According to ML-r2SCAN with hybrid band edges, the a-Nb0.6B0.4O2.1/GaP interface (remark: a learned potential made the glass; this method failed a lab check) has a CBO (insulator − the semiconductor) of 0.29 eV.
According to ML-r2SCAN+rVV10, Sb(0001)/ML WSe2 has an unrelaxed work of adhesion of 0.26 J m-2.
According to ML-r2SCAN+rVV10, MgGeSbP in No. 9 (at 300 K) has a lattice thermal conductivity κ_pure of isotopically pure material of 9.8 W/mK.
At the ML model of a dielectric-dependent hybrid with spin–orbit coupling level, the junction between AgNbO3 and Sr0.5Pb0.5Hf0.5Ge0.5O3, (001) orientation, at the in-plane lattice constant of NdGaO3 (remark: this method failed a lab check) shows a CBO (second layer − the first layer) of 2.06 eV.
At the ML model of a learned potential level, glassy Ba–Te–Se–S (23 at.% Ba, 32 at.% Te, 19 at.% Se and 26 at.% S) shows a mass density (ρ) of 4.77 g/cc.
At the ML model of a learned potential level, amorphous Si90La10 oxynitride with 12% N shows a mass density (ρ) of 2.76 g/cc.
At the ML-r2SCAN+rVV10 level, P-6m2 WN(0001) on P-3m1 MgCl2(0001) (remark: this method failed a lab check) shows an ideal work of separation of 0.25 J m-2.
At the ML-r2SCAN with hybrid band edges level, the a-Hf2Ga2O7/GaN interface (remark: a learned potential made the glass; this method failed a lab check) shows a CBO (insulator − the semiconductor) of 1.36 eV.
At the ML-r2SCAN+rVV10 with HSE06 band edges level, a silicon-site vacancy in Rb2Si2 in No. 189 (in the growth that favours it most) (remark: further charges may be stable) shows a defect formation energy with EF halfway between the VBM and CBM of 0.94 eV.
According to ML-HSE06, Ba2BNbO6 in P21/c has an ε∞ of 3.88.
At the ML-r2SCAN+rVV10 with HSE06 band edges level, Cd(0001) bonded to PbF2(111) (fluorite type) shows a Schottky barrier Φn of 1.87 eV.
At the ML-r2SCAN+rVV10 level, Mg3Al4Ga2Si3P12 in No. 26 shows a bulk modulus of 84 GPa.
At the ML-r2SCAN with HSE06 band edges level, a copper self-interstitial in CsCu2PS4 in No. 31 (remark: further charges may be stable) shows a (1+/0) donor level above the valence band of 1.79 eV.
According to ML-r2SCAN+rVV10, Ti(0001) bonded to SrO-terminated SrTiO3(001) (cubic perovskite type) (remark: this method failed a lab check) has an ideal work of separation of 1.77 J m-2.
At the ML-HSE06 level, Y4As2Se3 in No. 71 shows a predicted band gap Eg of 0.72 eV.
According to ML-r2SCAN with HSE06's shift, glassy Ge–Sb–Te (10 at.% Ge, 63 at.% Sb and 27 at.% Te) (remark: a learned potential made the glass; this method failed a lab check) has a predicted Tauc optical gap of 0.27 eV.
According to an ML model of a dielectric-dependent hybrid with spin–orbit coupling, the junction between CaSnO3 and CaZr0.75Ti0.25O3, (001) orientation, at the in-plane lattice constant of SrTiO3 (remark: this method failed a lab check) has a VBO (first layer − the second layer) of -0.49 eV.
At the ML-r2SCAN with HSE06's shift level, glassy Ge–Te–Se (63 at.% Ge, 2 at.% Te and 35 at.% Se) (remark: a learned potential made the glass; this method failed a lab check) shows a predicted Tauc optical gap of 0.52 eV.
At the ML-r2SCAN level, Cd3Se2O in No. 36 shows a formation enthalpy of -0.85 eV atom⁻¹.
According to ML-r2SCAN+U, PtTiO3 in No. 2 has an effective mass of electrons of 1.32 m0.
According to ML-r2SCAN+rVV10 with HSE06 band edges, P-3m1 Ag2BaS2(0001) on P-421m BaSe3(100) has a VBO (film − the substrate) of 0.44 eV.
At the ML-r2SCAN level, Sr2SiS4 in No. 62 shows a κL (avg., isotopically pure, 300 K, r2SCAN-BTE) of 1.91 W/mK.
At the ML-r2SCAN+rVV10 level, NdOCl(001) (P4/nmm) grown on BaGeO3(001) (P212121) (remark: this method failed a lab check) shows an ideal work of separation of 0.42 J m-2.
At the ML-HSE06 with spin–orbit coupling level, the junction between SiGe (Ge content 62.5%) and SiSn (Sn content 3.125%), (001) orientation, at the in-plane lattice constant of Si (remark: this method failed a lab check) shows a CBO (second layer − the first layer) of -0.23 eV.